Students should remember that arsenic pentaselenide has an ML-estimated lattice thermal conductivity of 0.88 W m⁻¹ K⁻¹.
Students should remember that CuZrAs has an ML-estimated lattice thermal conductivity of 9.2 W m⁻¹ K⁻¹.
Students should remember that PdSb2Te has an ML-estimated lattice thermal conductivity of 1.66 W m⁻¹ K⁻¹.
Students should remember that Ti6ErSe8 has an ML-estimated lattice thermal conductivity of 2.34 W m⁻¹ K⁻¹.
Students should remember that Ag3As7Ge has an ML-estimated lattice thermal conductivity of 2.65 W m⁻¹ K⁻¹.